Machine-learning estimates, not calculations

compound, space group, case, method, remark, result
2H-aluminium nitride, -, Cd(Al)-N(Al) associate, ML-estimated HSE06, shallow levels aren't counted, ε(−/2−) − E_v 3.68 eV
HfZrO4, Pc, "Ga on Zr's site next to La on Zr's site, an ordered alloy", estimated HSE06, -, association energy (isolated defects minus complex) for neutral defects 1.09 eV
elemental silicon-I, -, Cu(i)-Si(i) associate, ML-predicted HSE06, -, association energy (isolated defects minus complex) for neutral defects 1.43 eV
wurtzite ZnO, P63mc, C on O's site next to C on O's site, surrogate HSE06, shallow levels aren't counted, ε(2+/+) − E_v 1.41 eV
4H-carborundum, -, Ge(Si)-Mg(C) associate, surrogate HSE06, -, association energy (isolated defects minus complex) for (Ge(Si)-Mg(C))^• formed from Ge(Si)^× + Mg(C)^• 0.34 eV
h-BN, P63/mmc, N on B's site next to Sb on B's site, estimated HSE06, shallow levels aren't counted, ε(2+/+) − E_v 2.05 eV
wurtzite beryllium monoxide, P63mc, "Te diffusing interstitially, neutral", ML-r2SCAN, -, migration barrier 1.45 eV
α-quartz germanium(IV) oxide, P3121, "I diffusing interstitially, -1 charge state", ML-predicted HSE06, -, migration barrier 0.32 eV